Properties predicted by machine learning for known or invented materials (not simulated directly).

When Ca2In3Si (Pmm2) is calculated with ML-r²SCAN, the reflectance at the dip is 49.6 %.